Neural-network predictions for real and hypothetical materials (not first-principles results):

According to ML-r2SCAN+rVV10, BGeOx glass (B:Ge = 86:14) (remark: a learned potential made the glass) has a Young's modulus of 30.6 GPa.
At the ML-r2SCAN meta-GGA level, Cr5TiMg6 (Cmmm) shows a plasma frequency of 2.59 eV.